Machine-learning estimates, not calculations

Within ML-r²SCAN+rVV10, the cubic LuRh2(110)/cubic InSb(110) interface (remark: this method failed a lab check: work of separation) is found to have an ideal work of separation of 2.43 J m⁻². the cubic NiSi2(110)/rhombohedral Fe2O3(01-12) interface was studied in ML-r²SCAN+rVV10 (remark: this method failed a lab check: work of separation), where its ideal work of separation equals 1.34 J m⁻². the cubic SrTl(100)/SiC(110) (F-43m) interface was studied in ML-r²SCAN+rVV10 (remark: this method failed a lab check: work of separation), where its ideal work of separation equals 1.85 J m⁻². Al(001) bonded to B-terminated Ta2B(001) (CuAl2 type) was studied in ML-r²SCAN+rVV10 (remark: this method has passed no lab check, and failed one on pairs that react), where its ideal work of separation equals 3.43 J m⁻². the monoclinic MoO2(10-1)/cubic Ni3Si(110) interface was studied in ML-r²SCAN+rVV10, where its ideal work of separation equals 2.27 J m⁻². Within ML-r²SCAN+rVV10, Fm-3m NbC(100) on Pm-3m CsHgF3(110) (remark: this method failed a lab check: work of separation) is found to have an ideal work of separation of 1.63 J m⁻². Within ML-r²SCAN+rVV10, the hexagonal LaZn5(0001)/cubic VRh3(110) interface is found to have an ideal work of separation of 3.94 J m⁻². Al(111) on Sc2O3(110) (bixbyite structure) was studied in ML-r²SCAN+rVV10 (remark: this method failed a lab check: a work of adhesion's change between two substrates), where its ideal work of separation equals 1.18 J m⁻². Within ML-r²SCAN+rVV10, the cubic YIr2(100)/cubic AlP(110) interface (remark: this method failed a lab check: work of separation) is found to have an ideal work of separation of 2.48 J m⁻². Ag(001) on Na2O(110) (antifluorite structure) was studied in ML-r²SCAN+rVV10 (remark: this method failed a lab check: a work of adhesion's change between two substrates), where its ideal work of separation equals 0.95 J m⁻². Within ML-r²SCAN+rVV10, Pbca HfO2(011) on P-3m1 CaZn2As2(0001) is found to have an ideal work of separation of 0.94 J m⁻². Within ML-r²SCAN+rVV10, the cubic Nb3Al2C(110)/cubic ZrO2(110) interface (remark: this method failed a lab check: work of separation) is found to have an ideal work of separation of 2.4 J m⁻². Within ML-r²SCAN+rVV10, the hexagonal LaCu2(0001)/rhombohedral Ba3V2O8(0001) interface (remark: this method failed a lab check: work of separation) is found to have an ideal work of separation of 0.52 J m⁻². the cubic SrHg(100)/tetragonal TaAs(103) interface was studied in ML-r²SCAN+rVV10, where its ideal work of separation equals 1.76 J m⁻². Within ML-r²SCAN+rVV10, Be(0001) bonded to YF3(010) (β-YF3 type) (remark: this method failed a lab check: a work of adhesion's change between two substrates) is found to have an ideal work of separation of 0.31 J m⁻². P-3m1 La2O2S(0001) on Pbam Pb3O4(110) was studied in ML-r²SCAN+rVV10, where its ideal work of separation equals 0.53 J m⁻². Within ML-r²SCAN+rVV10, the cubic Nb3Sn(111)/cubic Nb3Au(111) interface is found to have an ideal work of separation of 4.49 J m⁻². Within ML-r²SCAN+rVV10, the hexagonal Ru(10-11)/cubic BaO(100) interface (remark: this method failed a lab check: work of separation) is found to have an ideal work of separation of 1.15 J m⁻². Within ML-r²SCAN+rVV10, the orthorhombic Ni3B(010)/cubic ZrRh3(110) interface is found to have an ideal work of separation of 4.35 J m⁻². the cubic Li(110)/hexagonal ScAl3C3(0001) interface was studied in ML-r²SCAN+rVV10 (remark: this method failed a lab check: work of separation), where its ideal work of separation equals 1.82 J m⁻². Within ML-r²SCAN+rVV10, Tl(0001) bonded to TeO2(101) (paratellurite type) (remark: this method failed a lab check: a work of adhesion's change between two substrates) is found to have an ideal work of separation of 0.43 J m⁻². Within ML-r²SCAN+rVV10, the tetragonal Ta2Ni(110)/monoclinic Pd5B2(201) interface is found to have an ideal work of separation of 4.68 J m⁻². the hexagonal V2AlC(0001)/tetragonal LaOCl(001) interface was studied in ML-r²SCAN+rVV10 (remark: this method failed a lab check: work of separation), where its ideal work of separation equals 0.96 J m⁻². the tetragonal Fe2B(211)/hexagonal YSi2(10-11) interface was studied in ML-r²SCAN+rVV10, where its ideal work of separation equals 2.73 J m⁻². Pnnm PtGe2(010) on Pm-3m LaPd3(100) was studied in ML-r²SCAN+rVV10, where its ideal work of separation equals 3.04 J m⁻². Within ML-r²SCAN+rVV10, P6/mmm ThNi2(0001) on Fm-3m Cs2ZrCl6(111) (remark: this method failed a lab check: work of separation) is found to have an ideal work of separation of 0.49 J m⁻². the orthorhombic Nb2C(201)/rhombohedral MoB2(10-11) interface was studied in ML-r²SCAN+rVV10, where its ideal work of separation equals 5.51 J m⁻². the cubic Nb(111)/orthorhombic BeO2H2(101) interface was studied in ML-r²SCAN+rVV10 (remark: this method failed a lab check: work of separation), where its ideal work of separation equals 1.26 J m⁻². Au(111) bonded to PdSi(011) (MnP type) was studied in ML-r²SCAN+rVV10 (remark: this method has passed no lab check, and failed one on pairs that react), where its ideal work of separation equals 2.41 J m⁻². the cubic CuBr(110)/orthorhombic Ca2SnO4(101) interface was studied in ML-r²SCAN+rVV10, where its ideal work of separation equals 0.73 J m⁻². Within ML-r²SCAN+rVV10, the cubic HfW2(100)/tetragonal Sr4As2O(001) interface (remark: this method failed a lab check: work of separation) is found to have an ideal work of separation of 1.86 J m⁻². Within ML-r²SCAN+rVV10, Ti(0001) bonded to LaPO4(001) (monazite type) (remark: this method failed a lab check: a work of adhesion's change between two substrates) is found to have an ideal work of separation of 1.51 J m⁻².